amorphous W59Nb27Al14 oxynitride with 50% N was studied in ML-r2SCAN+rVV10 (remark: a learned potential made the glass), where its density equals 7.00 g/cm³. Within ML-r2SCAN+rVV10, amorphous B0.86Si0.14O1.57 (remark: a learned potential made the glass) is found to have a density of 2.05 g/cm³. Within ML-r2SCAN+rVV10, amorphous Hf59Ti22Bi19 oxide (remark: a learned potential made the glass) is found to have a density of 8.27 g/cm³. Within ML-r2SCAN+rVV10, amorphous Ta0.44Si0.32B0.24OxNy (N/(N+O) = 0.27) (remark: a learned potential made the glass) is found to have a density of 5.39 g/cm³. Within ML-r2SCAN+rVV10, amorphous Ta2O5-ZrO2-SnO2-Nb2O5 (29.2 mol% SnO2, 27.8 mol% Ta2O5 and 11.1 mol% Nb2O5, balance ZrO2) (remark: a learned potential made the glass) is found to have a density of 6.47 g/cm³. Ag72Sb28 glass was studied in ML-r2SCAN+rVV10 (remark: a learned potential made the glass), where its density equals 8.46 g/cm³. amorphous Ge58Nb42 oxide was studied in ML-r2SCAN+rVV10 (remark: a learned potential made the glass), where its density equals 3.85 g/cm³. Within ML-r2SCAN+rVV10, amorphous Si42Hf29Ti29 oxide (remark: a learned potential made the glass) is found to have a density of 4.64 g/cm³. Within ML-r2SCAN+rVV10, amorphous Si37Hf25Ti22Ta16 oxide (remark: a learned potential made the glass) is found to have a density of 5.16 g/cm³. B36Co47Fe17 glass was studied in ML-DFT (r2SCAN) (remark: a learned potential made the glass), where its density equals 7.65 g/cm³. amorphous La0.37Zr0.35Al0.28OxNy (N/(N+O) = 0.49) was studied in ML-r2SCAN+rVV10 (remark: a learned potential made the glass), where its density equals 5.31 g/cm³. amorphous Y2O3-Al2O3-SiO2 (34.7 mol% Y2O3 and 26.6 mol% Al2O3, balance SiO2) was studied in ML-r2SCAN+rVV10 (remark: a learned potential made the glass), where its density equals 3.94 g/cm³.